Estimated by a model fitted to DFT

formula & method & remark & result \\
\hline
F-43m GaAs(111)A grown on P-3m1 CaMg₂Bi₂(0001) & ML-r²SCAN+rVV10 & - & separation work 0.98 J/m^2 \\
Pm-3m MgAu(100) grown on Pm-3n V₃Si(100) & ML-r²SCAN+rVV10 & - & separation work 3.34 J/m^2 \\
Pm-3n Mo₃Si(100) grown on Fm-3m Ag(110) & ML-r²SCAN+rVV10 & - & separation work 2.57 J/m^2 \\
Nb(110)/MgWO₄(010) (wolframite type) interface & ML-r²SCAN+rVV10 & this method failed a lab check: a work of adhesion's change between two substrates & ideal work of separation (W_sep) 1.67 J/m^2 \\
Pm-3m ZrRh3(100) on P6/mmm HfB2(0001) & ML-r²SCAN+rVV10 & - & separation work 6.45 J/m^2 \\
P63/mmc Be(0001) on Pnma TcP3(100) & ML-r²SCAN+rVV10 & this method failed a lab check: work of separation & separation work 2.51 J/m^2 \\
Pnma TiSi(210) grown on Fm-3m AcH₂(111) & ML-r²SCAN+rVV10 & - & separation work 1.62 J/m^2 \\
R-3m PtCoO₂(0001) grown on P4/nmm ZrSiS(001) & ML-r²SCAN+rVV10 & - & separation work 3.29 J/m^2 \\
P63/mmc Be(0001) on Cmcm TaB(010) & ML-r²SCAN+rVV10 & - & separation work 4.43 J/m^2 \\
Fm-3m HgPo(110) grown on Pnma GdGaO₃(100) & ML-r²SCAN+rVV10 & this method failed a lab check: work of separation & separation work 0.67 J/m^2 \\
Au(001)/LaB₆(111) (calcium hexaboride type) interface & ML-r²SCAN+rVV10 & this method has passed no lab check, and failed one on pairs that react & ideal work of separation (W_sep) 1.78 J/m^2 \\
P4/mmm CoPt(001) grown on P-1 HfZrO₄(001) [baddeleyite (001)] & ML-r²SCAN+rVV10 & this method failed a lab check: work of separation & separation work 2.07 J/m^2 \\